Hf₂Si on top of AlGaN₂(0001) / ML-r²SCAN with HSE06 band edges (remark: this method failed a lab check) / electron barrier: 0.78 eV